Na4Zr5O12 (P-3m1), (0001) surface; ML-r²SCAN+rVV10; ionization potential 4.92 eV